Estimated by a model fitted to DFT

According to ML-estimated r2SCAN+rVV10, Te2SO7 (010) on CdZnTe2 (001) [zincblende (100)] has a W_sep of 0.19 J/m².
At the ML-estimated r2SCAN+rVV10 level, Nb3B4 (101) on Zr2Si (101) shows a W_sep of 3.66 J/m².
According to ML-estimated r2SCAN+rVV10, NbIr (110) on ZrIr3 (100) has a W_sep of 7.69 J/m².
According to ML-estimated r2SCAN+rVV10, Cu15Si4 (100) on HoTe (100) has a W_sep of 1.73 J/m².
At the ML-estimated r2SCAN+rVV10 level, NdSb (100) on TiN (100) shows a W_sep of 0.88 J/m².
According to ML-estimated r2SCAN+rVV10, R-3m LaCuO2(11-20) on I4/mmm Pr2O2Te(101) has a W_sep of 0.99 J/m².
According to ML-estimated r2SCAN+rVV10, Mo (110) bonded to O-terminated PdCoO2 (0001) (remark: this method has passed no lab check, and failed one on pairs that react) has a W_sep of 4.45 J/m².
According to ML-estimated r2SCAN+rVV10, PrB6 (111) on Ti2O (0001) has a W_sep of 3.91 J/m².
At the ML-estimated r2SCAN+rVV10 level, YPd3 (100) on PbF2 (110) (remark: this method failed a lab check: work of separation) shows a W_sep of 1.62 J/m².
At the ML-estimated r2SCAN+rVV10 level, Ni2Si (001) on Ra (110) shows a W_sep of 2.14 J/m².
At the ML-estimated r2SCAN+rVV10 level, cubic CdS (100) on Rb2O (111) shows a W_sep of 0.88 J/m².
According to ML-estimated r2SCAN+rVV10, I4/m Nb4N5(001) on Fm-3m Rb2TeCl6(100) (remark: this method failed a lab check: work of separation) has a W_sep of 0.51 J/m².
According to ML-estimated r2SCAN+rVV10, LuNiSb (110) on cubic GeTe (110) has a W_sep of 1.88 J/m².
At the ML-estimated r2SCAN+rVV10 level, Ti5Si3 (10-10) on Mg (10-10) shows a W_sep of 2.25 J/m².
According to ML-estimated r2SCAN+rVV10, YAg (100) on LaCu2 (0001) has a W_sep of 3.07 J/m².
According to ML-estimated r2SCAN+rVV10, Fm-3m Co2MnAl(100) on P4/nmm BiOF(001) (remark: this method failed a lab check: work of separation) has a W_sep of 1.36 J/m².
At the ML-estimated r2SCAN+rVV10 level, P63/mmc TiSe(10-10) on Cmcm CaTi2O4(001) shows a W_sep of 1.02 J/m².
According to ML-estimated r2SCAN+rVV10, Pm-3m ScAl3(110) on F-43m NiMnSb(110) has a W_sep of 2.87 J/m².
According to ML-estimated r2SCAN+rVV10, TiAl3 (112) on K (110) has a W_sep of 0.84 J/m².
At the ML-estimated r2SCAN+rVV10 level, NbC (100) on Tm (10-10) shows a W_sep of 2.76 J/m².
At the ML-estimated r2SCAN+rVV10 level, SrMg2Sb2 (0001) on MgF2 (101) shows a W_sep of 0.59 J/m².
According to ML-estimated r2SCAN+rVV10, Pm-3m TiRu(110) on P213 RhSi(110) has a W_sep of 3.93 J/m².
According to ML-estimated r2SCAN+rVV10, MoN (10-10) on Cr (100) has a W_sep of 3.87 J/m².
At the ML-estimated r2SCAN+rVV10 level, PtSi (101) on IrO2 (100) shows a W_sep of 2.56 J/m².